Machine-learning estimates for materials that may not exist.

Within ML-r²SCANh, ScCd6AgGeTe10 [#113] is found to have a high-frequency dielectric constant of 7.5.